{"compound": "Ca₈Ni₃Te₃Pd₉Se", "space_group": "P6̄", "method": "ML-DFT (r2SCAN)", "imaginary part of the dielectric constant due to interband transitions at 3 eV": 9.9}
{"compound": "Ga₃₅SbB₁₂N₄₈", "space_group": "P1", "method": "ML-DFT (r2SCAN)", "net magnetization [μB per atom]": 0.000}
{"compound": "ScAgPb", "space_group": "P-62m", "method": "ML-hybrid DFT (HSE06)", "estimated Eg^SOC [eV]": 0.00}
{"compound": "magnesium cadmium nickel oxide (Mg₁₄CdNiO₁₆)", "space_group": "P4/mmm", "system": "T = 300 K", "method": "ML-r2SCAN+U", "c-axis lattice thermal conductivity [W/(m K)]": 20.2}
{"compound": "potassium palladium tin oxide (K₂PdSnO₅)", "space_group": "Cmcm", "method": "ML-DFT (r2SCAN)", "atomization energy per atom [eV per atom]": 3.98}
{"compound": "Mg₂VNiIr₂Ru₃", "space_group": "P6₃/mmc", "method": "ML-DFT (r2SCAN)", "Poisson ratio": 0.311}
{"compound": "P-31m Ta2N(10-10) on F-43m AlSb(110)", "method": "ML-r2SCAN+rVV10 with HSE06 band edges", "remark": "this method failed a lab check", "p-type SBH [eV]": 0.57}
{"compound": "ZnLu2S4", "space_group": "Fd-3m", "method": "ML-DFT (r2SCAN)", "vibrational frequency with the highest IR intensity [cm^-1]": 190}
{"compound": "TlSmSe2", "space_group": "R-3m", "system": "at 300 K", "method": "ML-r2SCAN+rVV10", "phonon frequency below which 50% of the heat is carried [cm^-1]": 39.5}
{"compound": "zirconium bismuth oxide (Zr₂BiO)", "space_group": "P6̄m2", "method": "ML-DFT (r2SCAN)", "volume [Å³ per atom]": 19.4}
{"compound": "amorphous La80Zr10Hf10 oxide", "method": "ML-r2SCAN+rVV10", "remark": "a learned potential made the glass", "cation coordination number (mean)": 6.46}
{"compound": "cubic YNiBi(110) on cubic CaF₂(110)", "method": "ML-r2SCAN+rVV10", "minimum atom–atom distance between film and substrate [angstrom]": 2.22}
{"compound": "ordered Si₀.₅Ge₀.₅", "space_group": "F4̄3m", "system": "V_Ge defect, growth conditions giving the lowest defect formation energy", "method": "ML-r2SCAN with HSE06 band edges", "remark": "further charges may be stable", "defect formation energy ΔHD,q (q = +2, EF = EV) [eV]": 3.37}
{"compound": "Sr₂MgGe₄Ga₃", "space_group": "P4̄m2", "method": "ML-DFT (r2SCAN)", "energy of formation including the spin-orbit interaction [eV per atom]": -0.39}
{"compound": "cubic LaTe(100) on rhombohedral KErS₂(101̄4)", "method": "ML-r2SCAN+rVV10", "minimum atom–atom distance between film and substrate [angstrom]": 2.96}
{"compound": "SrFeTiO5", "space_group": "P-1", "method": "ML-r2SCAN+U shifted to the HSE06 gap", "zero-frequency electronic birefringence Δn(0)": 0.31}
{"compound": "AgFeSi₂O₆", "space_group": "Pbam", "method": "ML-r2SCAN with spin–orbit coupling", "spin-splitting parameter α of the valence band [eV Å]": 0.0000}
{"compound": "P42/mnm CoGa3(111) on F-43m BAs(110)", "method": "ML-r2SCAN+rVV10 with HSE06 band edges", "remark": "this method failed a lab check", "p-type SBH [eV]": 0.32}
{"compound": "barium cobalt manganese arsenide (BaCoMnAs₂)", "space_group": "I4̄m2", "method": "ML-DFT (r2SCAN)", "universal elastic anisotropy index": 0.284}
{"compound": "Hf₄Zr₃TiAl₃Pd", "space_group": "R3m", "method": "ML-DFT (r2SCAN)", "unscreened free-electron (Drude) plasma energy [eV]": 2.47}
{"compound": "intermetallic Ca₃TlAlSn₂", "space_group": "Imm2", "method": "ML-DFT (r2SCAN)", "average speed of sound [km/s]": 2.63}
{"compound": "C12H14Cl2I4N2Tl", "space_group": "P21/c", "method": "ML-hybrid DFT (HSE06)", "estimated SOC-corrected minimum direct gap [eV]": 1.93}
{"compound": "YPO₄·2H₂O", "space_group": "C2/c", "method": "ML-r2SCAN+rVV10", "band gap pressure coefficient [meV/GPa]": 78}
{"compound": "NaAlO2", "space_group": "I-42d", "method": "ML-DFT (r2SCAN)", "index of refraction (n)": 1.578}